| crystal | space group | theory | imaginary part of the interband dielectric function at 1 eV |
|---|---|---|---|
| MnCrB3 | Cmcm | ML-DFT-r2SCAN | 36 |
| Sr2Ni15BRu3Rh4 | I4/mmm | ML-DFT-r2SCAN | 52 |
| Cu10CaHf | Pmmm | ML-DFT-r2SCAN | 32 |
| Pd4Ca2GeP3 | P-4m2 | ML-DFT-r2SCAN | 29 |
| GaInCu | Pnma | ML-DFT-r2SCAN | 40 |
| Mn2AgBaSi | Imm2 | ML-DFT-r2SCAN | 20 |
| Zn3Al5Ba7 | P2_1/c | ML-DFT-r2SCAN | 28 |
| V4NiGa3 | P-4m2 | ML-DFT-r2SCAN | 33 |
| Ag2InSi2 | I4/mmm | ML-DFT-r2SCAN | 28 |
| MnTa7SiB2 | R3 | ML-DFT-r2SCAN | 41 |
| Ca2ScSr | Amm2 | ML-DFT-r2SCAN | 28 |
| Sn3AsTe2 | I4/mmm | ML-DFT-r2SCAN | 25 |